Estimated by a model fitted to DFT

According to estimated r2SCAN+rVV10, P6222 TaGe2(10-11) on R-3m RbLaO2(10-14) (remark: this method failed a lab check: work of separation) has a work of separation per unit area of 1.09 J m⁻².

According to estimated r2SCAN+rVV10, InGaN2(010) (Pmc21) [wurtzite (10-10)] with a ZrRh3(110) (Pm-3m) overlayer (remark: this method failed a lab check: work of separation) has a work of separation per unit area of 3.28 J m⁻².

According to estimated r2SCAN+rVV10, Cu3NbSe4(110) (P-43m) with a NbC(100) (Fm-3m) overlayer (remark: this method failed a lab check: work of separation) has a work of separation per unit area of 0.96 J m⁻².

According to estimated r2SCAN+rVV10, V3B4(001) (Immm) with a TaAs(001) (I41md) overlayer has a work of separation per unit area of 4.86 J m⁻².

At the estimated r2SCAN+rVV10 level, Mo2B(101) (I4/mcm) with a Ti3Al(20-21) (P63/mmc) overlayer shows a work of separation per unit area of 4.85 J m⁻².

At the estimated r2SCAN+rVV10 level, P-3m1 CaCd2P2(0001) on R-3m CaCN2(01-12) shows a work of separation per unit area of 0.69 J m⁻².

At the estimated r2SCAN+rVV10 level, Mo3Ge(100) (Pm-3n) with a ScRh3(100) (Pm-3m) overlayer shows a work of separation per unit area of 5.31 J m⁻².

According to estimated r2SCAN+rVV10, PtSi(101) (Pnma) with a FePt(001) (P4/mmm) overlayer has a work of separation per unit area of 3.73 J m⁻².